Surrogate-model predictions

monoclinic HfO2 [P21/c], interstitial Co next to interstitial F by ML-DFT-HSE06 → binding energy for Co_i⁺ + F_i⁻ → (Co_i-F_i)⁰ (positive means attraction) 0.54 eV
sapphire (alumina), C–In defect pair (C_Al–In_Al) by surrogate DFT-HSE06 → binding energy for EF at the VBM (positive means attraction) 0.2 eV